Neural-network predictions for materials that may not exist (not simulated directly)

crystal  symmetry  system  functional  remark  result
bcc tantalum metal  -  dilute Rh solute  ML-DFT-r2SCAN  -  dissolution energy from the elemental solute -1.49 eV
V2ScSi4  I4/mmm, No. 139  (101)-oriented surface  ML-BEEF-vdW, on RPBE's structures  -  adsorption energy ΔE_H calculated with the BEEF-vdW functional -0.43 eV
amorphous Ga46Ag28Fe26 oxide  -  -  ML-r2SCAN+rVV10  a learned potential made the glass  volumetric mass density 5.83 g/cc
Pt2Au4Al  I4/mmm  -  ML-DFT-r2SCAN  -  E_f -0.29 eV atom⁻¹
Ag2AlAsSe4  I-4  -  ML-DFT-r2SCAN  -  ε∞ (r2SCAN) 9.2
monoclinic cerium orthoniobate  -  -  ML-r2SCAN+U  -  hole effective mass 26.9 mₑ
C10H7BrN2O2  P-1, No. 2  -  ML-DFT-HSE06  -  estimated Eg 3.17 eV
Zr2FePd3Si4  P-4m2  -  ML-DFT-r2SCAN  -  E_f -0.70 eV atom⁻¹
Lu2Co12P7  P-6  -  ML-DFT-r2SCAN  -  estimated Eg 0.00 eV
dibarium germanate  Pnma, No. 62  migration of the barium vacancy, ion charge: 2, path: the easiest  ML-r2SCAN on a learned potential's paths  -  activation energy for migration 1.40 eV
a-S0.28As0.22Se0.21Ga0.16Ge0.13  -  -  ML-r2SCAN+D3  a learned potential made the glass  formation energy E_f -0.29 eV atom⁻¹
TiSc4As5  I4/m, No. 87  -  ML-DFT-r2SCAN  -  K0 98 GPa